Learned estimates of DFT results for materials that may not exist (not simulated directly).

According to ML-r²SCAN+rVV10, amorphous Zr67B33 at 3.347 g/cm³ (remark: a learned potential made the glass) has a tensile modulus of 217 GPa. According to ML-r²SCAN+rVV10, glassy Se-Sb-Ge (7 at.% Sb and 6 at.% Ge, balance Se) (remark: a learned potential made the glass) has a tensile modulus of 13 GPa. At the ML-r²SCAN+rVV10 level, glassy As-S-In (39 at.% S and 12 at.% In, balance As) (remark: a learned potential made the glass) shows a tensile modulus of 27 GPa. According to ML-r²SCAN+rVV10, amorphous Si9Ge3S82Se6 (remark: a learned potential made the glass) has a tensile modulus of 11 GPa. At the ML-r²SCAN+rVV10 level, glassy lutetium titanium oxide (Ti/(Lu+Ti) = 0.41) (remark: a learned potential made the glass) shows a tensile modulus of 121 GPa. At the ML-r²SCAN+rVV10 level, amorphous O75Hf25 oxide (remark: a learned potential made the glass) shows a tensile modulus of 74 GPa. According to ML-r²SCAN+rVV10, amorphous Zn69Pd31 oxynitride with 33% N (remark: a learned potential made the glass) has a tensile modulus of 82 GPa. At the ML-r2SCAN meta-GGA level, melt-quenched amorphous Co-Ni-Y (30 at.% Ni and 13 at.% Y, balance Co) (remark: a learned potential made the glass; the modulus is about 15% above a fully relaxed glass's) shows a tensile modulus of 114 GPa. According to ML-r²SCAN+rVV10, glassy lanthanum zirconium phosphorus oxide (Zr/(La+Zr+P) = 0.24, P/(La+Zr+P) = 0.08) (remark: a learned potential made the glass) has a tensile modulus of 87 GPa. According to ML-r²SCAN+rVV10, amorphous Si15As13Se45Ge27 (remark: a learned potential made the glass) has a tensile modulus of 25 GPa. At the ML-r²SCAN+rVV10 level, glassy Se-Te (27 at.% Te, balance Se) (remark: a learned potential made the glass) shows a tensile modulus of 14 GPa. According to ML-r²SCAN+rVV10, amorphous Si51Al26Ti13Mg10 oxide (remark: a learned potential made the glass) has a tensile modulus of 85 GPa. At the ML-r²SCAN+rVV10 level, amorphous Ge27Te55Se18 (remark: a learned potential made the glass) shows a tensile modulus of 19 GPa. At the ML-r²SCAN+rVV10 level, glassy Ti-Si-O (cation ratio Ti:Si = 66:34) (remark: a learned potential made the glass) shows a tensile modulus of 87 GPa. At the ML-r²SCAN+rVV10 level, glassy ZrHfON (19.6 at.% Zr, 18.8 at.% Hf, 30.8 at.% O and 30.8 at.% N) (remark: a learned potential made the glass) shows a tensile modulus of 157 GPa. At the ML-r²SCAN+rVV10 level, glassy Te-Ge-Se (33 at.% Ge and 15 at.% Se, balance Te) (remark: a learned potential made the glass) shows a tensile modulus of 21 GPa.